Surrogate-model predictions

Crystal & Space group & Case & Functional & Remark & Result \\
\hline
alpha-beryllia & - & N interstitial complexed with As on the O site (N$_{\mathrm{i}}$–As$_{\mathrm{O}}$) & estimated hybrid DFT (HSE06) & shallow levels aren't counted & trap level E$_t$ − E$_v$ (2+/3+) 0.47 eV \\
cubic yttria & Ia-3 & interstitial O complexed with Sr on the Y site (O$_{\mathrm{i}}$–Sr$_{\mathrm{Y}}$) & surrogate hybrid DFT (HSE06) & shallow levels aren't counted & trap level E$_t$ − E$_v$ (-/0) 1.18 eV \\
zinc-blende GaAs & F-43m & C on As's site next to W on Ga's site & surrogate hybrid DFT (HSE06) & shallow levels aren't counted & trap depth E$_c$ − E$_t$ (+/2+) 0.89 eV \\
rutile GeO2 & P42/mnm & As on O's site next to Ta on Ge's site & ML-predicted hybrid DFT (HSE06) & - & pairing energy (E$_F$ at the VBM, isolated defects minus complex) -1.29 eV \\
alpha-quartz silicon dioxide & - & Be interstitial complexed with B on the Si site (Be$_{\mathrm{i}}$–B$_{\mathrm{Si}}$) & ML-hybrid DFT (HSE06) & - & pairing energy (neutral pair from neutral constituents, isolated defects minus complex) 4.23 eV \\
4H-silicon carbide & P6$_3$mc & K interstitial complexed with Al on the Si site (K$_{\mathrm{i}}$–Al$_{\mathrm{Si}}$) & ML-predicted hybrid DFT (HSE06) & - & pairing energy (neutral pair from neutral constituents, isolated defects minus complex) 3.63 eV \\
rhombohedral yttrium oxyfluoride & R-3m & Cr hopping between interstitial positions, +1 charge state & surrogate DFT (r2SCAN) & - & migration barrier 1.98 eV \\
zinc blende gallium(III) phosphide & F-43m & Mn interstitial complexed with Sr on the Ga site (Mn$_{\mathrm{i}}$–Sr$_{\mathrm{Ga}}$) & estimated hybrid DFT (HSE06) & - & pairing energy ((Sr$_{\mathrm{Ga}}$–Mn$_{\mathrm{i}}$)[+] from Sr$_{\mathrm{Ga}}$[-] + Mn$_{\mathrm{i}}$[2+], isolated defects minus complex) 1.13 eV \\
polar orthorhombic hafnia & Pca2$_1$ & migration of the N$_{\mathrm{O}}$–V$_{\mathrm{O}}$ pair, +3 charge state & estimated DFT (r2SCAN) & - & migration barrier 1.13 eV \\
wurtzite zinc(II) oxide & - & Co interstitial complexed with Hf on the Zn site (Co$_{\mathrm{i}}$–Hf$_{\mathrm{Zn}}$) & ML-estimated hybrid DFT (HSE06) & - & pairing energy ((Hf$_{\mathrm{Zn}}$–Co$_{\mathrm{i}}$)[+] from Hf$_{\mathrm{Zn}}$[2+] + Co$_{\mathrm{i}}$[+] + 2 e⁻, isolated defects minus complex) -0.7 eV \\
hexagonal lanthana & - & Ta on the La site complexed with N on the O site (TaLa–NO) & estimated hybrid DFT (HSE06) & shallow levels aren't counted & trap level E$_t$ − E$_v$ (3+/4+) 1.88 eV \\
HfZrO$_4$ (HZO) & Pc & Sr on the Hf site complexed with Lu on the Hf site (SrHf–LuHf), long-range-ordered alloy & ML-estimated hybrid DFT (HSE06) & shallow levels aren't counted & trap level E$_t$ − E$_v$ (-/0) 0.9 eV \\
zinc blende cadmium telluride & F-43m & Co interstitial complexed with Hf on the Cd site (Co$_{\mathrm{i}}$–Hf$_{\mathrm{Cd}}$) & ML-estimated hybrid DFT (HSE06) & - & pairing energy ((Hf$_{\mathrm{Cd}}$–Co$_{\mathrm{i}}$)[+] from Hf$_{\mathrm{Cd}}$[0] + Co$_{\mathrm{i}}$[+], isolated defects minus complex) 0.26 eV \\
bixbyite In2O3 & Ia-3 & Mn on In's site next to Sr on In's site & estimated hybrid DFT (HSE06) & shallow levels aren't counted & trap depth E$_c$ − E$_t$ (0/+) 1.66 eV \\
2H-MoS2 & P63/mmc & Mg on Mo's site next to interstitial F & ML-estimated hybrid DFT (HSE06) & - & pairing energy ((Mg$_{\mathrm{Mo}}$–F$_{\mathrm{i}}$)[0] from Mg$_{\mathrm{Mo}}$[0] + F$_{\mathrm{i}}$[-] + h⁺, isolated defects minus complex) 1.04 eV \\
diamond cubic silicon & Fd-3m & substitutional Au impurity complexed with a substitutional Al impurity (AuSi–AlSi) & ML-predicted hybrid DFT (HSE06) & shallow levels aren't counted & trap level E$_t$ − E$_v$ (-/0) 0.61 eV \\
zinc-blende InP & F-43m & Ga on P's site next to S on P's site & ML-hybrid DFT (HSE06) & - & pairing energy ((Ga$_{\mathrm{P}}$–S$_{\mathrm{P}}$)[0] from Ga$_{\mathrm{P}}$[-] + S$_{\mathrm{P}}$[+], isolated defects minus complex) 0.36 eV \\
alpha-Al2O3 & R-3c & interstitial C next to interstitial Cu & ML-predicted hybrid DFT (HSE06) & shallow levels aren't counted & trap level E$_t$ − E$_v$ (+/2+) 3.24 eV \\
ZrSiO4 & I41/amd & Sb migration by the interstitial mechanism, zircon-type, charge +1 & ML-predicted hybrid DFT (HSE06) & - & migration barrier 0.45 eV \\
β-gallium(III) oxide & C2/m & interstitial O complexed with Zn on the Ga site (O$_{\mathrm{i}}$–Zn$_{\mathrm{Ga}}$) & ML-predicted hybrid DFT (HSE06) & - & pairing energy (E$_F$ at the CBM, isolated defects minus complex) -0.63 eV \\
zinc blende ZnS & F-43m & Li interstitial complexed with Ge on the Zn site (Li$_{\mathrm{i}}$–Ge$_{\mathrm{Zn}}$) & ML-hybrid DFT (HSE06) & - & pairing energy ((Ge$_{\mathrm{Zn}}$–Li$_{\mathrm{i}}$)[+] from Ge$_{\mathrm{Zn}}$[0] + Li$_{\mathrm{i}}$[+], isolated defects minus complex) 0.4 eV \\
cubic boron nitride & - & Y on the B site complexed with Si on the B site (YB–SiB) & surrogate hybrid DFT (HSE06) & shallow levels aren't counted & trap level E$_t$ − E$_v$ (-/+) 5.25 eV \\
rutile stannic oxide & P4$_2$/mnm & Ti on the Sn site complexed with Si on the Sn site (TiSn–SiSn) & ML-predicted hybrid DFT (HSE06) & - & pairing energy ((Si$_{\mathrm{Sn}}$–Ti$_{\mathrm{Sn}}$)[+] from Si$_{\mathrm{Sn}}$[+] + Ti$_{\mathrm{Sn}}$[0], isolated defects minus complex) 0.38 eV \\
monoclinic zirconium dioxide & P2$_1$/c & Ni on the Zr site complexed with Mo on the Zr site (NiZr–MoZr) & ML-estimated hybrid DFT (HSE06) & shallow levels aren't counted & trap level E$_t$ − E$_v$ (2-/-) 3.68 eV \\